Properties predicted by machine learning for known or invented materials:

Q: What does ML-r2SCAN meta-GGA give for melt-quenched amorphous As40Ge22Te38 (remark: a learned potential made the glass)?
A: The static dielectric constant is 20.

Q: What does ML-r2SCAN meta-GGA give for the neutral point defect v_O in Zn2Zr4O in No. 55 (oxygen-rich environment)?
A: The formation energy is 6.3 eV.

Q: What does ML-r2SCAN meta-GGA give for melt-quenched amorphous Si0.68Na0.18Ta0.14O1.8 (remark: a learned potential made the glass)?
A: The static dielectric constant is 5.9.

Q: What does ML-r2SCAN meta-GGA give for MnHgO3(011) in No. 63?
A: The surface energy is 0.7 J/m².

Task: estimate the ML-r2SCAN+rVV10 with HSE06 band edges result for the wolframite-structured InTaO4 (010)/Pd (111) interface.
Answer: electron barrier 2.4 eV

Q: What does ML-r2SCAN+rVV10 with HSE06 band edges give for Pd(111) on SrO(001) (rock salt structure)?
A: The electron barrier is 2.8 eV.

Task: estimate the ML-r2SCAN meta-GGA result for clinopyroxene FeCaGe2O6(110) (from the bulk band edges).
Answer: ionization potential 5.0 eV

Task: estimate the ML-r2SCAN+rVV10 with HSE06 band edges result for Sb(0001) on SnO2(110) (rutile structure).
Answer: electron barrier -0.5 eV